Machine-learning estimates, not calculations

* P63/mmc ZrNi3(10-10)/I41/a AgTcO4(101) interface: ML-estimated r²SCAN+rVV10 (remark: this method failed a lab check: work of separation) W_sep 2.68 J/m^2
* P4/mbm Hf3Si2(111)/R-3m KLuS2(10-11) interface: ML-estimated r²SCAN+rVV10 (remark: this method failed a lab check: work of separation) W_sep 1.08 J/m^2
* Ta(110)/WSi-terminated W5Si3-structured W5Si3(110): ML-estimated r²SCAN+rVV10 (remark: this method has passed no lab check, and failed one on pairs that react) W_sep 5.1 J/m^2
* P4/mmm FePt(100)/Ibam Ba2ZnBi2(011) interface: ML-estimated r²SCAN+rVV10 (remark: this method failed a lab check: work of separation) W_sep 1.98 J/m^2
* Pm-3m ThTe(111)/P212121 BaGeO3(001) interface: ML-estimated r²SCAN+rVV10 (remark: this method failed a lab check: work of separation) W_sep 1.41 J/m^2
* P-3m1 Co2AlSi2(0001)/F-43m BP(111)B interface: ML-estimated r²SCAN+rVV10 (remark: this method failed a lab check: work of separation) W_sep 2.66 J/m^2
* Pm-3n V3Si(100)/Pm-3m YZn(100) interface: ML-estimated r²SCAN+rVV10 W_sep 3.05 J/m^2
* Fd-3m LaRh2(110) on Fd-3m YPt2(110): ML-estimated r²SCAN+rVV10 W_sep 4.08 J/m^2
* Pna21 ZnGeN2(010)/P21/m HfSe3(001) interface: ML-estimated r²SCAN+rVV10 W_sep 0.35 J/m^2
* P4/mbm V3B2(100)/F-43m InSb(100) interface: ML-estimated r²SCAN+rVV10 (remark: this method failed a lab check: work of separation) W_sep 2.54 J/m^2
* Pnnm Pd2B(101)/P-6m2 WC(10-11) interface: ML-estimated r²SCAN+rVV10 W_sep 3.68 J/m^2
* Pca21 PtGeSe(010)/P42/ncm AuI(001) interface: ML-estimated r²SCAN+rVV10 W_sep 0.33 J/m^2
* Pnma NiGe(001)/Fm-3m Co2FeSi(111) interface: ML-estimated r²SCAN+rVV10 W_sep 4.15 J/m^2
* P63/mmc Ti2AlN(0001)/Im-3m W(100) interface: ML-estimated r²SCAN+rVV10 W_sep 5.05 J/m^2
* Cr(110)/scheelite-structured CaWO4(001): ML-estimated r²SCAN+rVV10 (remark: this method failed a lab check: a work of adhesion's change between two substrates) W_sep 1.73 J/m^2
* P-3m1 Zr5Te6(11-20) on Fm-3m Rb2PbCl6(110): ML-estimated r²SCAN+rVV10 (remark: this method failed a lab check: work of separation) W_sep 1.72 J/m^2
* P42/mnm IrO2(100)/Fm-3m LaP(100) interface: ML-estimated r²SCAN+rVV10 (remark: this method failed a lab check: work of separation) W_sep 2.2 J/m^2
* Pt(111)/TaN-terminated ε-Fe2N-structured Ta2N(10−11): ML-estimated r²SCAN+rVV10 (remark: this method has passed no lab check, and failed one on pairs that react) W_sep 3.88 J/m^2
* Cmcm YGe3(010)/I4/mcm TlInSe2(110) interface: ML-estimated r²SCAN+rVV10 (remark: this method failed a lab check: work of separation) W_sep 1.64 J/m^2
* Cmc21 MoP2(010)/P21/c Ba2Bi2O5(100) interface: ML-estimated r²SCAN+rVV10 (remark: this method failed a lab check: work of separation) W_sep 0.94 J/m^2
* Fm-3m KH(110)/Pm-3m BaSnO3(100) interface: ML-estimated r²SCAN+rVV10 W_sep 2.04 J/m^2
* Fd-3m Bi2Ru2O7(110) on Fd-3m Y2Ti2O7(110): ML-estimated r²SCAN+rVV10 (remark: this method failed a lab check: work of separation) W_sep 1.93 J/m^2
* P63/mmc ScTe(10-10) on P-3m1 PdTe2(0001): ML-estimated r²SCAN+rVV10 W_sep 0.67 J/m^2
* Fm-3m ZrC(100)/Fm-3m Au(100) interface: ML-estimated r²SCAN+rVV10 W_sep 2.29 J/m^2